Approximate values from a learned model for possibly hypothetical materials:

| Formula | Symmetry | Method | Estimated band gap [eV] |
|---|---|---|---|
| Ga2O2(SeO3) | P-1 | ML-r²SCAN+rVV10 | 4.01 |